rhombohedral Rb6RuF12 (R-3, #148) by ML-r²SCAN => predicted lowest direct energy gap with spin–orbit effects 0.47 eV
tetragonal Li3ReSi4 (P4_1, #76) by ML-r²SCAN => density 4.65 g cm⁻³
hexagonal Dy3Rh2In3 (P-62m, #189) by ML-r²SCAN (remark: 4f levels left out) => predicted fundamental gap including spin–orbit effects 0.00 eV
rhombohedral AgTc(SO4)2 (R-3, #148) by ML-r2SCAN shifted to the HSE06 gap => refractive index n (λ = 589 nm) 1.96
tetragonal Pd3AgAu4 (I4/mmm, #139) by ML-r²SCAN => spectral reflectance R(λ) at 550 nm 56.7 %
cubic K2Ti3Tl4F18 (F-43m, #216) by ML-r²SCAN => predicted direct band gap deformation potential ∂E_g,dir/∂ln V 2.88 eV
tetragonal Fe2AuCa (P4/mmm, #123) by ML-r²SCAN => lightness (L*) 78.4
Ca2ScIr2 (I4/mmm) by ML-r²SCAN => density 7.54 g cm⁻³
Pr3Si6H2S8BrCl2 (C2/m) by ML-r²SCAN => birefringence Δn 0.237
NaSr4Bi3O12 (Im-3m) by ML-r²SCAN => energy separation between the two lowest conduction bands 2.46 eV
orthorhombic lanthanum scandate (Pbcm, #57), neutral O vacancy (V(O)) by ML-PBEsol => net magnetic moment of the vacancy supercell relative to the pristine supercell 0.002 μB
ZnS(100) [F-43m] on top of TbN(100) [Fm-3m] by ML-r2SCAN+rVV10 with HSE06 band edges (remark: 4f levels left out) => electron barrier from TbN into ZnS 1.77 eV